Estimates from a network trained on simulations.

Si0.7Zr0.3O0.444N1.037 glass
functional: ML-r²SCAN+rVV10
remark: a learned potential made the glass
density: 3.80 g/cm³

amorphous B66Zn19Si15 oxide
functional: ML-r²SCAN+rVV10
remark: a learned potential made the glass
density: 2.53 g/cm³

Co43Fe29B28 glass
functional: ML-r2SCAN
remark: a learned potential made the glass
density: 7.75 g/cm³

amorphous Si58Mg27Zr12P3 oxynitride with 15% N
functional: ML-r²SCAN+rVV10
remark: a learned potential made the glass
density: 3.05 g/cm³

amorphous Sb50Sn50 oxide
functional: ML-r²SCAN+rVV10
remark: a learned potential made the glass
density: 6.17 g/cm³

83.7SiO2·11.6Al2O3·4.7B2O3 glass
functional: ML-r²SCAN+rVV10
remark: a learned potential made the glass
density: 2.27 g/cm³

Sc25Al9Sb56Se10 glass
functional: ML-r²SCAN+rVV10
remark: a learned potential made the glass
density: 5.29 g/cm³

40.8Ta2O5·39.4TiO2·19.7PbO glass
functional: ML-r²SCAN+rVV10
remark: a learned potential made the glass
density: 6.94 g/cm³